* triclinic ZrSi₃Te₅S₃ (P1̄): ML-r2SCAN+rVV10 isotope-pure κ_ph at T = 300 K, averaged over directions (BTE, r2SCAN) 2.0 W/m-K
* rhombohedral BaCa₃C₄O₁₂ (R32), temperature: 300 K: ML-DFT-r2SCAN isotopically pure lattice thermal conductivity 1.1 W/m-K